These calculated values have been blurred a little, so none is exact

Task: estimate the approximate HSE06 result for the Y_Hf substitutional defect directly beside the Li interstitial in monoclinic HfO2 (space group P21/c) (remark: some electrons of Y_Hf–Li_i(-2) may be the host's own; some electrons of Li_i(-1) may be the host's own).
Answer: binding energy (positive if they attract) (Y_Hf(-1) + Li_i(-1) → Y_Hf–Li_i(-2)) 0.04 eV